Output of a DFT surrogate for real and hypothetical materials.

1. tetragonal Hf2Fe2Co4ReB3 [P4/mmm]: ML-r2SCAN shear modulus of elasticity 144 GPa